Properties predicted by machine learning for known or invented materials (not first-principles results)

We ran ML-r2SCAN on amorphous W48B46Si6 (remark: a learned potential made the glass) and found that its material density is 13.9 g/cm^3.